Surrogate-model predictions

{"formula": "CdTe", "case": "O_Te + V_Te complex with charge 0, zinc-blende", "xc": "ML-estimated HSE06", "rate-limiting migration barrier [eV]": 1.75}
{"formula": "In0.5Ga0.5As, with In and Ga in alternate (001) planes (the real alloy is mostly random)", "case": "Li interstitial in charge state +1", "xc": "ML-estimated r2SCAN", "hopping barrier for long-range diffusion [eV]": 0.49}
{"formula": "zinc-blende BAs", "case": "+4 state of Ti(i)", "xc": "estimated r2SCAN", "migration enthalpy [eV]": 2.85}
{"formula": "ordered zinc-blende Si0.5Ge0.5", "case": "interstitial vanadium diffusion, doubly positive", "xc": "surrogate DFT-r2SCAN", "migration barrier [eV]": 1.47}
{"formula": "SiC", "sg": "F-43m", "case": "Sc_Si–V_Si complex in the +1 charge state, 3C", "xc": "ML-predicted r2SCAN", "rate-limiting migration barrier [eV]": 5.48}
{"formula": "zinc-blende ZnS", "case": "interstitial Pd atom in charge state +1", "xc": "ML-predicted r2SCAN", "migration barrier [eV]": 0.36}
{"formula": "TiO2", "case": "Se_O-V_O pair, q = 0, anatase", "xc": "ML-predicted r2SCAN", "energy barrier for diffusion (excluding formation) [eV]": 2.85}
{"formula": "rhombohedral YOF", "case": "Lu_Y–V_Y pair in charge state -3", "xc": "ML-estimated HSE06", "diffusion barrier [eV]": 3.1}
{"formula": "garnet Y3Al5O12", "case": "S on the O site paired with a O vacancy carrying total charge +2", "xc": "ML-HSE06", "rate-limiting migration barrier [eV]": 1.81}
{"formula": "Al2O3", "case": "Mn interstitial with charge +2, corundum", "xc": "ML-r2SCAN", "rate-limiting migration barrier [eV]": 3.51}
{"formula": "SnO", "sg": "P4/nmm", "case": "S migration by the interstitial mechanism, tetragonal, charge +2", "xc": "surrogate r2SCAN", "migration barrier [eV]": 1.06}
{"formula": "Si", "case": "+2 state of interstitial Ti, diamond-cubic", "xc": "surrogate r2SCAN", "energy barrier for diffusion (excluding formation) [eV]": 1.48}